Estimates for ideal, clean interfaces

Cmcm ScSi(111) on Pm-3m HoRh(111) / ML-r2SCAN+rVV10 / interfacial work of separation 3.03 J/m^2
Pm (0001)/CaZnF₄ (101) interface / ML-r2SCAN+rVV10 (remark: this method failed a lab check: work of separation) / interfacial work of separation 1.87 J/m^2
VB (010)/TaRuSb (100) interface / ML-r2SCAN+rVV10 (remark: this method failed a lab check: work of separation) / interfacial work of separation 3.53 J/m^2
Ni(001) on Ni2Si(101) (Co2Si structure) / ML-r2SCAN+rVV10 (remark: this method has passed no lab check, and failed one on pairs that react) / interfacial work of separation 4.44 J/m^2
Sr₂Ge (001)/MgGeP₂ (110) interface / ML-r2SCAN+rVV10 / interfacial work of separation 1.25 J/m^2
Mo (110)/La₂O₂S (0001) interface / ML-r2SCAN+rVV10 (remark: this method failed a lab check: work of separation) / interfacial work of separation 1.5 J/m^2
Pm-3m ScRh3(111) on Fm-3m Ca(100) / ML-r2SCAN+rVV10 / interfacial work of separation 2.32 J/m^2
YZn (111)/rhombohedral Ga₂O₃ (0001) interface / ML-r2SCAN+rVV10 (remark: this method failed a lab check: work of separation) / interfacial work of separation 3.7 J/m^2
Fm-3m Pd(111) on R32 Ni3Se2(01-12) / ML-r2SCAN+rVV10 / interfacial work of separation 2.05 J/m^2
Ti (0001)–ZrO₂ (101) (tetragonal zirconia structure) interface / ML-r2SCAN+rVV10 (remark: this method failed a lab check: a work of adhesion's change between two substrates) / interfacial work of separation 2.89 J/m^2
BaZnF₄ (110)/t-HfO₂ (001) interface / ML-r2SCAN+rVV10 / interfacial work of separation 1.29 J/m^2
C2/m Nb2Se(001) on Pnma GeS(100) / ML-r2SCAN+rVV10 (remark: this method failed a lab check: work of separation) / interfacial work of separation 0.59 J/m^2
PtIn₂ (110)/NiB (010) interface / ML-r2SCAN+rVV10 / interfacial work of separation 2.22 J/m^2
BaTe₂ (112)/VFeSb (110) interface / ML-r2SCAN+rVV10 / interfacial work of separation 2.02 J/m^2
P63/mmc Be(10-11) on Pbcm PbO(100) / ML-r2SCAN+rVV10 (remark: this method failed a lab check: work of separation) / interfacial work of separation 0.44 J/m^2
Pbcn W2C(101) on P63/mmc Sm(0001) / ML-r2SCAN+rVV10 / interfacial work of separation 3.89 J/m^2